1. amorphous SiO₂/HfO₂ gate stack with 3.6×10¹⁴ cations/cm² in its 50% P–50% Yb oxide dipole layer: ML-r2SCAN (remark: a learned potential made the glass; this method failed a lab check; the HfO2 is largely crystalline) gate threshold voltage shift -0.23 V
2. TiCuSnN (0 0 1) surface [P4/nmm, #129]: ML-r2SCAN surface energy 0.6 J m-2
3. a-Hf₂₆.₄Zr₄.₉Si₃.₉O₅₃.₈N₁₁: ML-r2SCAN (remark: a learned potential made the glass) static dielectric constant ε0 20
4. ordered CSe₀.₇₅Te₀.₂₅ (0 0 1) surface [P1̄, #2]: ML-r2SCAN+D4 ionization potential (IP) 5.1 eV
5. CsMgO₂ (1 1 0) surface [C2/m, #12]: ML-r2SCAN ionization potential (IP) 2.6 eV
6. Ba9Sn4Ge2S6O15 [P212121]: ML-r2SCAN+rVV10 bulk modulus B 62 GPa
7. LiCoBrCl₃ [P1, #1]: ML-r2SCAN+U+rVV10 me* 12 m_e
8. Nb₃Au₂/diamond(111) Schottky junction: ML-r2SCAN with HSE06 band edges (remark: this method failed a lab check) barrier height ΦBn 4.0 eV